crystal, symmetry, system, method, remark, result
Sn7Ge8Se14S, "P21, No. 4", -, ML-HSE06, -, electronic permittivity 13
SrMn2O3 (01-12), "P-3m1, No. 164", -, ML-r²SCAN+U, -, ionization potential 3.3 eV
ZrC(100)/monolayer PbI2 junction, -, -, ML-r²SCAN+rVV10 with HSE06 band edges, this method failed a lab check, electron barrier -0.3 eV
CoSn2 on c-BN(110), -, -, ML-r²SCAN with HSE06 band edges, this method failed a lab check, electron barrier 2.5 eV
ScVWO7, "I-42m, No. 121", -, ML-HSE06, -, electronic permittivity 3.9
double-layer CrI2, -, -, ML-r²SCAN+rVV10, this method failed a lab check, work of separation 0.21 J/m²
AlAsO4, "P3121, No. 152", Si at the As position, ML-r²SCAN with HSE06 band edges, further charges may be stable, transition level above valence band (0/-1) 2.7 eV
CaPdCo2B, "P2/m, No. 10", -, ML-r²SCAN, -, plasma frequency 2.4 eV
"HgxMg1−xSe (x = 0.5)/Hg0.4375Cd0.125Mg0.4375Se, pseudomorphic on InP(110)", -, -, ML-HSE06 + SOC, this method failed a lab check, electron barrier from the first layer into the second 0.0 eV
Ca2LaAuF8, "I4/mmm, No. 139", -, ML-r²SCAN, -, estimated band gap 2.3 eV
a-Mn40N39Si21 (density 3.017 g/cm³), -, -, ML-r²SCAN+rVV10, a learned potential made the glass, Young's modulus 245 GPa
a-Y0.52Zr0.31Ti0.17O1.74, -, -, ML-r²SCAN+rVV10, a learned potential made the glass, formation energy -3.7 eV/atom
In3Pt/HfSiO4 stack, -, -, ML-r²SCAN, a learned potential made the glass, unrelaxed work of separation 0.3 J/m²
YV4In, F-43m, (110) surface, ML-r²SCAN, -, work function 3.7 eV
InSiAs, "Imm2, No. 44", interstitial H, "an ML model of the study of a defect (r²SCAN+rVV10, against HSE06's band edges)", further charges may be stable, "defect's formation energy in mid-gap, under the growth that favours it 1.6 eV"
MgPo, "R3c, No. 161", -, ML-r²SCAN and r²SCAN+rVV10, -, static dielectric constant 9
SrIn2Sn2HgS9, "P21/c, No. 14", -, ML-r²SCAN+rVV10, -, formation energy -0.8 eV per atom
monolayer arsenene on Cd(0001), -, -, ML-r²SCAN+rVV10 with HSE06 band edges, this method failed a lab check, electron barrier 0.5 eV
TaV5C4, C2/m, (20-1) surface, ML-RPBE, -, adsorption energy of O by RPBE -2.1 eV
Tb3Os, "Pnma, No. 62", -, ML-r²SCAN, without LO-TO splitting, highest zone-center phonon frequency 165 cm⁻¹
AlP3O6N2, C2, (20-1) surface, ML-r²SCAN+rVV10, -, surface energy 1.5 J/m²
Mn5FeSi3NiSn2Ru8, "I4/mmm, No. 139", -, ML-r²SCAN+rVV10, -, estimated band gap 0.0 eV
TiTa2NO2, "Pm, No. 6", -, ML-r²SCAN, -, formation energy -2.1 eV per atom
La2Mo3O12, "Pbcn, No. 60", -, ML-r²SCAN+U, -, shear modulus 12 GPa
C15H9F9Sn, "P-1, No. 2", -, ML-r²SCAN+rVV10 and HSE06, -, electronic permittivity 2.7
Na2Sn3ON2 (11-1), "Cm, No. 8", -, ML-r²SCAN+rVV10, -, surface energy 0.8 J/m²
Mn, Pm-3n, dilute Au solute, ML-r²SCAN, -, heat of solution from its element -0.2 eV
Ga2CuAl2, C2/m, -, ML-r²SCAN, -, bulk modulus 87 GPa
PuNBr, "P4/nmm, No. 129", -, ML-HSE06, -, estimated band gap 1.3 eV
Pd5PtCu6, Cmmm, "Pd and Cu on each other's sites, charge: 0", ML-r²SCAN, -, energy to exchange two nearby atoms 0.2 eV
CsCaAlF6, "Cc, No. 9", -, ML-r²SCAN, -, bulk modulus 43 GPa
"Ir3Ta/HfO2 stack, interfacial oxygen 2 nm⁻²", -, -, ML-r²SCAN, a learned potential made the glass; this method failed a lab check, effective work function 4.6 eV